Estimated by a model fitted to DFT

ML-r2SCAN+rVV10 run on pyrite CoS2(100)/WC-type ZrTe(10-10) finished: work of separation = 0.66 J/m²
ML-r2SCAN+rVV10 run on R-3m Ca2PI(0001) on F-43m ZnS(111)B finished: work of separation = 0.2 J/m²
ML-r2SCAN+rVV10 run on hexagonal AlN(10-10)/orthorhombic KAuO2(011) finished: work of separation = 1.49 J/m²
ML-r2SCAN+rVV10 run on L12 Ni3Si(111)/orthorhombic PtGe2(110) finished: work of separation = 2.52 J/m²
ML-r2SCAN+rVV10 run on cubic YbHg(110)/tetragonal GeO2(110) (remark: this method failed a lab check: work of separation) finished: work of separation = 2.47 J/m²
ML-r2SCAN+rVV10 run on Fd-3m C(100) on Fm-3m CaO(100) finished: work of separation = 0.77 J/m²
ML-r2SCAN+rVV10 run on P63/mmc Hf(0001) on Fm-3m CaF2(110) (remark: this method failed a lab check: work of separation) finished: work of separation = 0.85 J/m²
ML-r2SCAN+rVV10 run on hexagonal CdSe(11-20)/tetragonal SrWO4(112) finished: work of separation = 0.58 J/m²
ML-r2SCAN+rVV10 run on orthorhombic Sr3As4(110)/tetragonal Ba3In2O6(001) finished: work of separation = 0.77 J/m²
ML-r2SCAN+rVV10 run on hexagonal Ti5Si3(0001)/hexagonal CuS(0001) finished: work of separation = 3.87 J/m²
ML-r2SCAN+rVV10 run on hexagonal Pd2Si(10-10)/bcc Ra(110) finished: work of separation = 2.01 J/m²
ML-r2SCAN+rVV10 run on Fm-3m Al(100) on Fm-3m NaCl(110) (remark: this method failed a lab check: work of separation) finished: work of separation = 0.31 J/m²
ML-r2SCAN+rVV10 run on cubic V3Si(110)/tetragonal Na2HgO2(110) (remark: this method failed a lab check: work of separation) finished: work of separation = 3.59 J/m²
ML-r2SCAN+rVV10 run on Pd(001) on TiSi2(010) (C49 structure) (remark: this method has passed no lab check, and failed one on pairs that react) finished: work of separation = 4.52 J/m²
ML-r2SCAN+rVV10 run on hexagonal TaSi2(10-11)/rhombohedral RbLuS2(0001) (remark: this method failed a lab check: work of separation) finished: work of separation = 0.41 J/m²
ML-r2SCAN+rVV10 run on cubic RhSi(100)/trirutile MgTa2O6(100) (remark: this method failed a lab check: work of separation) finished: work of separation = 0.9 J/m²
ML-r2SCAN+rVV10 run on tetragonal TaAs(103)/cementite-type Cr3C(001) finished: work of separation = 4.11 J/m²
ML-r2SCAN+rVV10 run on P63/mmc AuSn(0001) on P-3m1 CaZn2As2(10-11) (remark: this method failed a lab check: work of separation) finished: work of separation = 1.33 J/m²
ML-r2SCAN+rVV10 run on interface between Na(110) and BN(110) (zinc blende structure) (remark: this method failed its lab check) finished: work of separation = 1.15 J/m²
ML-r2SCAN+rVV10 run on B2 TbMg(111)/orthorhombic W2C(010) finished: work of separation = 3.93 J/m²
ML-r2SCAN+rVV10 run on Cmcm Gd3NbO7(111) on R-3m CaCN2(11-20) finished: work of separation = 1.72 J/m²
ML-r2SCAN+rVV10 run on tetragonal GeO2(110)/cubic PbS(100) finished: work of separation = 0.49 J/m²
ML-r2SCAN+rVV10 run on hexagonal Ru(10-10)/rock-salt KI(110) (remark: this method failed a lab check: work of separation) finished: work of separation = 0.82 J/m²
ML-r2SCAN+rVV10 run on L12 Ni3Si(100)/cubic LaSn3(100) finished: work of separation = 3.59 J/m²